Estimates, from a fitted model

# ML-estimated band gap [eV]; ML-estimated total thermal conductivity [W/(m K)]
rubidium strontium gold bromide (RbSrAuBr6): 2.18 0.443
cesium zirconium tungsten oxide (CsZr0.68W1.32O6): 3.58 1.60
MgNi0.3Cu1.7SiS4: 2.46 1.54
iron cobalt oxide (FeCoO3): 1.49 11.1
Ag15 As4 F3 Se16: 1.58 0.226
B12Se0.5K0.5: 1.65 26.2
Na3MoN3: 2.14 4.07
sodium metazirconate: 5.58 4.18